Q: What does ML-DFT (r2SCAN) give for MnIn₅Sb₃Se₁₂S [P-3m1] (300 K)?
A: The κL (isotopically pure) is 1.40 W/(m K).

Q: What does ML-DFT (r2SCAN) give for Y₂SnS₅ [Pbam] (remark: without LO-TO splitting)?
A: The highest Γ-point phonon frequency is 339 cm-1.

Task: estimate the ML-r2SCAN+rVV10 result for amorphous Ta₆₂Ga₃₂As₆ alloy (at.%) (remark: a learned potential made the glass).
Answer: energy of formation -0.08 eV atom⁻¹

Q: What does ML-r2SCAN+rVV10 give for the (110) surface of Y4ScSe5 [I4/m]?
A: The electron work function is 2.67 eV.

Task: estimate the ML-DFT (r2SCAN) result for the (100) face of AgScBr₄ [Cmmm].
Answer: valence band maximum below the vacuum level 6.31 eV

Q: What does ML-DFT (r2SCAN) give for Sr2YMg2ScTa2S12 [P1]?
A: The estimated Eg is 1.72 eV.

Q: What does ML-r2SCAN+rVV10 with HSE06 band edges give for monolayer MoTe2 on NiTe2 (remark: this method failed a lab check)?
A: The n-type Schottky barrier height is 0.74 eV.

Q: What does ML-r2SCAN+rVV10 give for rhombohedral InF₃ (01-12) covered by tetragonal SnO (001) (remark: this method failed a lab check)?
A: The ideal work of separation (W_sep) is 0.45 J m-2.

Q: What does ML-DFT (r2SCAN) give for Li₃Zn₂F₇ [Cmc2₁]?
A: The shear modulus μ is 31.4 GPa.

Task: estimate the ML-DFT (r2SCAN) result for largely disordered RuTa on amorphous HfSiO4 (remark: a learned potential made the glass).
Answer: work per unit area to separate the interface without relaxation 2.60 J m-2

Task: estimate the ML-r2SCAN+U and PBEsol+U result for SrCoGe₂O₆ [P6₃/mmc].
Answer: electronic dielectric constant 3.55

Task: estimate the ML-r2SCAN+rVV10 with HSE06 band edges result for Pm-3m TmTl(111) on P63/mmc WS2(0001) (remark: this method failed a lab check; 4f levels left out).
Answer: n-type Schottky barrier height 0.47 eV

Q: What does ML-r2SCAN+rVV10 give for a-Si₄₂H₃₀N₂₁C₇ (2.658 g/cc) (remark: a learned potential made the glass)?
A: The energy of formation is -0.25 eV atom⁻¹.

Q: What does ML-DFT (r2SCAN) give for amorphous Fe55B11Co34 (remark: a learned potential made the glass; the modulus is about 15% above a fully relaxed glass's)?
A: The elastic modulus is 163 GPa.

Q: What does ML-DFT (r2SCAN) give for the interchange of one Ca atom and one Ba atom in BaCa₂N₂ [P-3m1] (charge: 0)?
A: The formation energy of a pair of neighbouring anti-site defects is 0.81 eV.

Q: What does ML-r2SCAN+U give for the (01-18) face of CuMgO₂ [R-3m]?
A: The γ_surf is 0.92 J m-2.

Task: estimate the ML-DFT (r2SCAN) result for La₂Hf₄As₃N₃ [P6₃/mmc] (remark: without LO-TO splitting).
Answer: highest Γ-point phonon frequency 566 cm-1

Q: What does ML-hybrid DFT (HSE06) give for a substitutional O impurity at the S site (OS) in lithium orthothioborate [Pnma] (remark: further charges may be stable)?
A: The (0/1-) CTL above the VBM is 4.30 eV.

Task: estimate the ML-r2SCAN+rVV10 result for hexagonal WS₂ (0001) covered by hexagonal GaN (10-10) (remark: this method failed a lab check).
Answer: ideal work of separation (W_sep) 0.43 J m-2

Task: estimate the ML-DFT (r2SCAN) result for the In₂AsP (110)–CaAg interface.
Answer: interfacial energy -1.19 J m-2

Q: What does ML-r2SCAN+rVV10 give for Y₂Mn₃SiTe₃O₂₀ [P1]?
A: The effective mass of electrons is 9.1 m0.

Q: What does ML-DFT (r2SCAN) give for the (001) face of Hf₆FeCo₅ [Immm]?
A: The γ_surf is 2.31 J m-2.

Q: What does ML-r2SCAN+rVV10 give for a-B₀.₆₂Si₀.₃₈O₁.₂₇₁N₀.₂₇₉ (remark: a learned potential made the glass)?
A: The mass density ρm is 2.06 g/cm^3.

Q: What does an ML model of a dielectric-dependent hybrid + spin-orbit coupling give for the β-Ga₀.₅Al₁.₅O₃/β-Ga₁.₂₅Al₀.₇₅O₃ heterojunction, strained to β-Al₁.₂₅Ga₀.₇₅O₃ (010) (remark: this method failed a lab check)?
A: The ΔEv (β-Al₁.₅Ga₀.₅O₃ relative to β-Al₀.₇₅Ga₁.₂₅O₃) is -0.16 eV.

Task: estimate the ML-DFT (r2SCAN) result for Ta5Ru6Pd [Pbcn].
Answer: estimated Eg 0.00 eV

Task: estimate the ML model of a dielectric-dependent hybrid + spin-orbit coupling result for the SrHfO₃/BiLuO₃ heterojunction, strained to PbGeO₃ (001) (remark: this method failed a lab check).
Answer: ΔEc (BiLuO₃ relative to SrHfO₃) -1.24 eV

Task: estimate the ML-DFT (r2SCAN) result for PtSiAu₂ [P4/mmm].
Answer: Drude plasma energy ħΩ_p 6.02 eV

Q: What does ML-HSE06 + spin-orbit coupling give for Si0.75Ge0.15625Sn0.09375/Si0.75Ge0.25 on Si0.75Ge0.25(001) (remark: this method failed a lab check)?
A: The ΔEc (Si₀.₇₅Ge₀.₂₅ relative to Si₀.₇₅Ge₀.₁₅₆₂₅Sn₀.₀₉₃₇₅) is 0.02 eV.

Task: estimate the ML-HSE06 + spin-orbit coupling result for the Ga₀.₀₆₂₅In₀.₉₃₇₅As/InP₀.₁₈₇₅As₀.₈₁₂₅ heterojunction, strained to InP (110) (remark: this method failed a lab check).
Answer: ΔEv (In₀.₉₃₇₅Ga₀.₀₆₂₅As relative to InAs₀.₈₁₂₅P₀.₁₈₇₅) 0.08 eV

Q: What does ML-DFT (r2SCAN) give for ThAsH [P6₃/mmc]?
A: The r2SCAN electronic dielectric constant is 14.0.

Task: estimate the ML-r2SCAN+rVV10 with HSE06 band edges result for a S antisite on the Cd site (SCd) in MgCd₂S₃ [Imm2] (growth conditions giving the lowest defect formation energy) (remark: further charges may be stable).
Answer: defect formation enthalpy with the Fermi energy at midgap 2.31 eV

Task: estimate the ML-r2SCAN+rVV10 with HSE06 band edges result for a substitutional Li impurity at the Cd site (LiCd) in ordered Cd₀.₈₇₅Mg₀.₁₂₅Te [F-43m] (growth conditions giving the lowest defect formation energy) (remark: further charges may be stable).
Answer: defect formation enthalpy with the Fermi energy at midgap 0.21 eV